Q: What does ML-r2SCAN+U give for VIn3O9 (space group Cc)?
A: The speed of sound (longitudinal) is 5.43 km s⁻¹.

Q: What does ML-r²SCAN give for Hf12Co3AsP14 (space group P3m1)?
A: The speed of sound (longitudinal) is 5.27 km s⁻¹.

Task: estimate the ML-r²SCAN result for BaGe2B2IrPt3Rh (space group I-4m2).
Answer: speed of sound (longitudinal) 4.39 km s⁻¹

Task: estimate the ML-r²SCAN result for Ba2Pd4Ge3As (space group P-4m2).
Answer: speed of sound (longitudinal) 3.89 km s⁻¹